Rough figures, taken from calculations and perturbed at random.

For S on Si's site next to a vacancy of Si in diamond cubic Si (Fd-3m), approximate HSE06 hybrid DFT gives the pair binding energy (neutral defects, energy released on pairing) as about 2.2 eV.
Q: What is the approximate HSE06 hybrid DFT pair binding energy (neutral defects, energy released on pairing) for the carbon–zinc complex (C_O–Zn_Ga) in β-Ga2O3 (C2/m, monoclinic)? A: 1.85 eV.
Approximate HSE06 hybrid DFT pair binding energy (neutral defects, energy released on pairing) for the nitrogen–nitrogen complex (N_O–N_O) in rutile SnO2 (P42/mnm, tetragonal): about 0.1 eV.
The short answer is that the approximate HSE06 hybrid DFT pair binding energy (neutral defects, energy released on pairing) for Sr on Hf's site next to a vacancy of O in monoclinic HfO2 (P21/c) (remark: the host may rearrange around Sr_Hf(0)) is 7.11 eV.
In this work, the pair binding energy (neutral defects, energy released on pairing) for F on O's site next to Fe on Ga's site in β-Ga2O3 (C2/m) at the approximate HSE06 hybrid DFT level is 0.87 eV.
The predicted pair binding energy (neutral defects, energy released on pairing) for Al on Zr's site next to Ta on Hf's site in HfZrO4 (Pc, an ordered alloy), using approximate HSE06 hybrid DFT, is 4.2 eV.
For the pair binding energy (neutral defects, energy released on pairing) of the barium–lithium complex (Ba_Hf–Li_i) in baddeleyite-type HfO2 (remark: the host may rearrange around Ba_Hf(0)), approximate HSE06 hybrid DFT yields about 4.06 eV.
The pair binding energy (neutral defects, energy released on pairing) for the boron–magnesium complex (B_C–Mg_C) in diamond (C), according to approximate HSE06 hybrid DFT, is 3.12 eV.
For a system consisting of Sc on Hf's site next to Sc on Hf's site in HfO2 (Pca21), the approximate HSE06 hybrid DFT pair binding energy (neutral defects, energy released on pairing) is about 0.85 eV.
Next is the fluorine–hydrogen complex (F_S–H_i) in 2H-MoS2, where approximate HSE06 hybrid DFT puts the pair binding energy (neutral defects, energy released on pairing) at about 1.10 eV.
The approximate HSE06 hybrid DFT prediction for the pair binding energy (neutral defects, energy released on pairing) of the carbon–carbon complex (C_As–C_As) in GaAs is about -0.33 eV.
Question: For the gallium–manganese complex (Ga_Si–Mn_i) in Si, what is the pair binding energy (neutral defects, energy released on pairing) in approximate HSE06 hybrid DFT? Answer: 1.46 eV.
System: the aluminum–nitrogen complex (Al_Hf–N_O) in ordered Hf0.5Zr0.5O2 (Pc, monoclinic, modeled as an ordered alloy); functional: approximate HSE06 hybrid DFT; pair binding energy (neutral defects, energy released on pairing): 2.1 eV.
The pair binding energy (neutral defects, energy released on pairing) that approximate HSE06 hybrid DFT assigns to the boron–carbon complex (B_Si–C_Si) in Si is -0.81 eV.
If you need the pair binding energy (neutral defects, energy released on pairing) for the tin–fluorine complex (Sn_Si–F_i) in alpha-quartz SiO2 (P3221, trigonal) (remark: Sn_Si–F_i can rearrange into a lower defect; F_i can rearrange into a lower defect), approximate HSE06 hybrid DFT gives about 0.72 eV.
As for the vacancy–vacancy complex (Vac_O–Vac_O) in antiferrodistortive SrTiO3 (remark: sensitive to the host's soft mode; the perfect host can distort, which the reference lacks; v_O–v_O(+4) may not be converged), the pair binding energy (neutral defects, energy released on pairing) with approximate HSE06 hybrid DFT comes out at about -0.03 eV.
